Machine-learning estimates, not calculations

ML-r2SCAN+rVV10 run on hexagonal CaAgP(10-10) on a cubic NaBr(100) substrate finished: interface separation energy = 0.55 J/m2
ML-r2SCAN+rVV10 run on hexagonal Ti(0001) on a rhombohedral Ba3As2O8(01-12) substrate (remark: this method failed a lab check: work of separation) finished: interface separation energy = 1.25 J/m2
ML-r2SCAN+rVV10 run on cubic ScRh3(111) on an InSe(0001) (P-6m2) substrate (remark: this method failed a lab check: work of separation) finished: interface separation energy = 1.24 J/m2
ML-r2SCAN+rVV10 run on cubic NbRh3(110) on a W(111) (Im-3m) substrate finished: interface separation energy = 5.88 J/m2
ML-r2SCAN+rVV10 run on tetragonal La2BiO2(101) on a rhombohedral Ti5Al2C3(0001) substrate finished: interface separation energy = 2.67 J/m2
ML-r2SCAN+rVV10 run on monoclinic TiO(20-1) on a cubic Ca(110) substrate finished: interface separation energy = 1.59 J/m2
ML-r2SCAN+rVV10 run on cubic HoS(100) on an orthorhombic CaTiO3(010) substrate (remark: this method failed a lab check: work of separation) finished: interface separation energy = 2.63 J/m2
ML-r2SCAN+rVV10 run on orthorhombic BaCO3(101) on a tetragonal Ga2AsP(001) [zincblende (100)] substrate finished: interface separation energy = 0.76 J/m2
ML-r2SCAN+rVV10 run on MoO3(100)–Pd(001) interface (remark: this method failed a lab check: a work of adhesion's change between two substrates) finished: work of interfacial separation per unit area = 0.98 J/m2
ML-r2SCAN+rVV10 run on tetragonal V5Si3(110) on a cubic MgAu(100) substrate finished: interface separation energy = 3.07 J/m2
ML-r2SCAN+rVV10 run on orthorhombic YSi(111) on a cubic ZrW2(110) substrate finished: interface separation energy = 3.18 J/m2
ML-r2SCAN+rVV10 run on cubic TbAs(100) on an orthorhombic YGe(111) substrate finished: interface separation energy = 1.27 J/m2